Surrogate-model predictions

Within ML-predicted HSE06, the Na_Si substitutional defect directly beside Ge occupying one Si site in α-quartz SiO2 is found to have a binding energy of the pair in charge state -3 of 0.11 eV.
Iron in place of one aluminum atom next to lithium on the aluminum site in α-Al2O3 was studied in ML-predicted HSE06 (remark: shallow levels aren't counted), where its ε(+3/+2) − E_V equals 0.08 eV.
Within surrogate HSE06, the nearest-neighbour configuration of the In-on-Hf substitution and the Be_i defect in monoclinic HfO2 is found to have a binding energy for E_F pinned at the host's own trapped hole's level of 0.13 eV.
Within estimated HSE06, the Sb-on-C substitution and a single N atom replacing C side by side in diamond is found to have a complex binding energy with E_F at the valence band's top of -0.23 eV.